ML estimates for materials that may not exist:

1. BaNa₂Hf₈S₆N₆ (C2/m): ML-r2SCAN shear modulus of elasticity 62 GPa